Values estimated by a neural network for materials that may not exist.

Hf7Pt16Ta8Zr in #38 was studied in ML-r2SCAN, where its formation energy per atom equals -0.93 eV per atom. MgCu2 on InGaAs2(001) was studied in ML-r2SCAN with HSE06 band edges (remark: this method failed a lab check), where its Schottky barrier Φ_n equals -0.22 eV. CuPt16V12 in #160 was studied in ML-r2SCAN, where its bare plasma frequency ω_pl equals 2.02 eV. Bi6GeRh8Sn in #11 was studied in ML-r2SCAN, from the Fermi surface, where its average plasma frequency equals 3.43 eV. Within ML-HSE06, BaMgSe2 in #63 is found to have an electronic dielectric constant of 4.92. Within ML-r2SCAN, AlGa2N3 (130) in #36 is found to have an IP of 5.86 eV. La6H21IrC15S10O11 in #4 was studied in ML-r2SCAN+rVV10, where its hole effective mass m_h* equals 7.9 m_e. Within ML-r2SCAN+rVV10, I3Ir2La4 in #164 is found to have an incompressibility of 30.6 GPa. Pt7Sn3Sr2Ta (116) in #119 was studied in ML-r2SCAN, where its work function Φ equals 4.01 eV. Within ML-r2SCAN+rVV10 with HSE06 band edges, the point defect Sc_Al in AlAsCdSe in #160 (remark: further charges may be stable) is found to have a donor level (+/0) above E_v of 0.01 eV. Within ML-DD-RSH-CAM with spin-orbit coupling, Ag2InBSe4 in I-4 is found to have a predicted electronic band gap of 1.84 eV. Within ML-r2SCAN+rVV10 with HSE06 band edges, single-layer GaTe contacted by NiSi2(111) (remark: this method failed a lab check) is found to have a Schottky barrier Φ_n of 0.91 eV. Within ML-r2SCAN, Rh4Y11 in #225 is found to have a formation energy per atom of -0.54 eV per atom. Within ML-r2SCAN, CaCu6Sc in #25 is found to have a bare plasma frequency ω_pl of 4.62 eV. Within ML-r2SCAN+U, Cu2O5Sr2 in #62 (remark: without LO-TO splitting) is found to have a highest-frequency Γ mode without LO–TO splitting of 670 1/cm. Al3La4Sr in #166 was studied in ML-r2SCAN, where its bare plasma frequency ω_pl equals 2.42 eV.